Wherever a method is named below, the value is a machine-learned estimate of what it would give, not a calculation or measurement. Some random noise has been added.

For a system consisting of interstitial Ag next to interstitial Ti in zinc-blende InP (F-43m), the ML-predicted HSE binding energy (neutral defects, > 0 is attractive) is 0.5 eV.
The segregation energy for a single P atom replacing Si at the buried interface of a-Al₀.₆Hf₀.₄O₁.₇-covered SiGe(001) (remark: an idealized interface; a learned potential made the glass), according to ML-predicted r²SCAN, is about -0.9 eV.
With ML-predicted HSE, the binding energy (positive if they attract) (between neutral defects) for a vacancy of O next to P on Hf's site in monoclinic HfO2 (P21/c) is 1.64 eV.
Modelling an interstitial Pd atom located at the Ge(111)/In boundary (remark: an idealized interface) with ML-predicted r²SCAN, one finds that the segregation energy per atom (most stable interface position minus a position inside the semiconductor) is -2.5 eV.
For Mo(110) bonded to Mo-terminated Mo₂B(001) (CuAl2 structure) with 9.8 atoms of O per square nanometre in between (remark: not checked against measurements), the relaxed separation energy per unit area at the ML-predicted r²SCAN level of theory is 2.9 J m-2.
For an interstitial Fe atom at the interface that Si(001) forms with Nb (remark: an idealized interface), the segregation energy per dopant atom at the ML-predicted r²SCAN level of theory is -2.37 eV.
When Zn(0001) on Al₂O₃(0001) (corundum structure) with N at an areal density of 11.5 nm^-2 between them (remark: not checked against measurements) is treated with ML-predicted r²SCAN, the work of separation is 1.3 J m-2.
Note on substitutional Ga paired with a Sc interstitial (Ga_Si–Sc_i) in elemental silicon: pair binding energy (neutral pair from neutral constituents, > 0 is attractive) with ML-predicted HSE is about 2.1 eV.
Method: ML-predicted HSE; property: binding energy E_b (neutral pair from neutral constituents, energy released on pairing); structure: the antimony–molybdenum complex (Sb(Si)–Mo(i)) in zircon-type hafnium silicate; value: 1.44 eV.
ML-predicted r2SCAN+rVV10 | the interface between Ir(111) and RuO₂(110) (rutile structure) containing F at a dose of 2.6e14 cm^-2 (remark: this method has passed no lab check, and failed one on pairs that react) | relaxed work of separation (cost per unit area of detaching the film, with the impurity on the more favourable face) | 1.56 J m-2
